Mo5Mn (P4/mmm) / ML-DFT (r2SCAN) / ε″ (interband, 5 eV): 17.0
In$_{2}$Te$_{3}$SeBr$_{2}$O$_{10}$ (R$\bar{3}$, No. 148) / ML-DFT (r2SCAN) / ΔE(VB1–VB2): 0.007 eV
Sr$_{3}$HfTi$_{2}$O$_{9}$ (P$\bar{3}$m1, No. 164) / ML-DFT (r2SCAN) / electron polaron effective mass: 1.28 m0
BaNiSb$_{2}$ (P$\bar{3}$m1, No. 164) / ML-DFT (r2SCAN) / real dielectric function ε$_{1}$(633 nm): -1.1
Ba4Pu3Tl3Co5O26 (P21212) / ML-r2SCAN+U / electron mass parallel to the c-axis: 5.1 m0
Nb$_{8}$Ir$_{8}$Sb$_{3}$Ga$_{3}$Sn$_{5}$ (R3m, No. 160) / ML-DFT (r2SCAN) / predicted min. direct gap: 0.80 eV
Re10H17Br2N3 (P21) / ML-r2SCAN+SOC / SOC-corrected r2SCAN band gap: 1.75 eV
Mg$_{2}$TeO$_{5}$ (P2$_{1}$/c, No. 14) / ML-DFT (r2SCAN) / elastic tensor component C$_{33}$: 261 GPa
La$_{4}$Sn$_{4}$AsSeS$_{5}$ (C2/m, No. 12) / ML-r2SCAN+rVV10 / elastic tensor component C$_{13}$: 36 GPa
BaGe$_{4}$N$_{6}$ (R$\bar{3}$m, No. 166) / ML-r2SCAN+SOC / energy separation of the spin-split conduction bands: 0.0 meV
HfPdRhAu (F222, No. 22) / ML-DFT (r2SCAN) / longitudinal acoustic velocity: 4.51 km s⁻¹
Ba$_{2}$MgCaTe$_{4}$ (P2/m, No. 10) / ML-r2SCAN+rVV10 / elastic tensor component C$_{44}$: 25.9 GPa
La$_{8}$Cu$_{2}$Al (C2/m, No. 12) / ML-DFT (r2SCAN) / average sound velocity: 1.71 km s⁻¹
CaYAuS$_{3}$ (Cmcm, No. 63) / ML-DFT (r2SCAN) / energy distance from the lowest conduction band to the next: 0.12 eV
ScMn2Al (Fm-3m) / ML-DFT (r2SCAN) / B/G ratio: 1.51
Pr$_{2}$Sn$_{2}$Bi (P4/mbm, No. 127) / ML-DFT (r2SCAN) / longitudinal acoustic velocity: 3.18 km s⁻¹